Values estimated by a neural network for materials that may not exist.

Formula, Space group, Functional, Result
NSTe, "P2₁/c, no. 14", ML-r2SCAN, r2SCAN-calculated ε_inf 8.2
Ag₃AsLa₂S₂Se₇Sr₂, "P2₁2₁2₁, no. 19", ML-HSE06, electronic dielectric constant 7.03
NP₃Sn₂Zn₂, "C2, no. 5", ML-r2SCANh, electronic dielectric constant 9.6
Zn2In2Te5, P-1, ML-r2SCAN, r2SCAN-calculated ε_inf 8.6
As₄BeGe₂Sr, "I-4, no. 82", ML-r2SCAN, r2SCAN-calculated ε_inf 12.7
RbSb₃Th₂, "P-3m1, no. 164", ML-r2SCAN, r2SCAN-calculated ε_inf 11.9
K₂SSe₃Y₂, "Cm, no. 8", ML-HSE06, electronic dielectric constant 4.83
AgAsMgS₃, "P2₁3, no. 198", ML-r2SCAN, electronic dielectric constant 5.76
Cs2MnI4, I4/mmm, "ML-HSE06, on the structure from r2SCAN+U+rVV10", high-frequency dielectric constant (HSE06) 3.34
CaLaMoO₆Se, "Pc, no. 7", ML-HSE06, electronic dielectric constant 4.69
Ba₂CoNbO₆, "P6₃/mmc, no. 194", "ML-PBEsol+U, on the structure from r2SCAN", electronic dielectric constant 6.42
DyC₄N₂H₄Cl₂, "Cmmm, no. 65", ML-HSE06, electronic dielectric constant 3.06
FeAs2, Pnnm, ML-r2SCAN, r2SCAN-calculated ε_inf 21.6
Ca₂HfO₆V, "P2₁/c, no. 14", ML-HSE06, electronic dielectric constant 4.58
BaNaO₃Sb, "P2₁/c, no. 14", ML-HSE06, electronic dielectric constant 3.59
Ca₂O₆ReTi, "P2₁/c, no. 14", ML-PBEsol+U, electronic dielectric constant 8.8
Se₂TlTm, "R-3m, no. 166", ML-HSE06, electronic dielectric constant 7.24
AlGa₇Se₁₂, "C2, no. 5", ML-r2SCAN, r2SCAN-calculated ε_inf 6.78
AlNaNbNdO₆, "F-43m, no. 216", ML-r2SCAN, r2SCAN-calculated ε_inf 4.49
Cd₂Mg₃Te₈Zn₃, "C2/m, no. 12", ML-r2SCAN, r2SCAN-calculated ε_inf 6.48
BaLaO₆VZn, "P1, no. 1", ML-HSE06, electronic dielectric constant 4.72
Y3Al5O12, Ia-3d, ML-r2SCAN, electronic dielectric constant 3.42
NH4Y4IBr4, P21/m, ML-r2SCAN, r2SCAN-calculated ε_inf 4.44
C₁₀H₁₄N₂O₆S₂, "P2₁/c, no. 14", ML-HSE06, electronic dielectric constant 2.70
lithium metaarsenate, "C2/c, no. 15", ML-HSE06, electronic dielectric constant 2.75
InLiSTe, "I2₁2₁2₁, no. 24", ML-HSE06, electronic dielectric constant 5.51
Bi₂Co₅Ga₆O₃₂Zn₁₅, "P1, no. 1", ML-r2SCAN, electronic dielectric constant 4.73
cesium superoxide, "C2/m, no. 12", ML-r2SCAN and r2SCAN+rVV10, electronic dielectric constant 2.79
strontium tetraborate, "Pmn2₁, no. 31", ML-HSE06, electronic dielectric constant 2.96
HoInS₅Sr₂, "Cmc2₁, no. 36", ML-r2SCAN, electronic dielectric constant 5.38
AlO₈V₄, "R3m, no. 160", ML-r2SCAN+U and HSE06, electronic dielectric constant 5.81
F₆HfZn, "R-3, no. 148", ML-r2SCAN, electronic dielectric constant 2.21